## Tb$_5$As$_4$S in I4/m
ML-PBEsol results
phonon-limited resistivity at 300 K: 17.6 μΩ cm

## SrCuNbAl$_3$ in P$\bar{6}$m2
ML-r2SCAN results
phonon-limited resistivity at 300 K: 32.5 μΩ cm

## Ca$_3$Rh in C2/m
ML-r2SCAN results
phonon-limited resistivity at 300 K: 18.3 μΩ cm

## MgFe$_3$B$_2$ in P6$_2$22
ML-r2SCAN results
phonon-limited resistivity at 300 K: 53 μΩ cm